A fitted model's guesses for possibly hypothetical materials (not first-principles results)

At the ML-r2SCAN+U+rVV10 level, WSeF2 in Cmcm shows an estimated band gap of 0.80 eV.
At the ML-DD-RSH-CAM level, a V_Se center in KSmSe₂ in R3̄m (remark: further charges may be stable; 4f levels left out) shows a transition level above valence band (+1/0) of 2.90 eV.
According to ML-r2SCAN+rVV10, a ZnS (110) [F4̄3m]/GaN (111)A [F4̄3m] stack (remark: this method failed a lab check) has a work of separation of 1.65 J/m².
According to ML-r2SCAN meta-GGA, a single Ga ↔ Ge site swap in SrRh₂GaGe in Cm (charge: 0) has an energy to exchange two nearby atoms of 0.08 eV.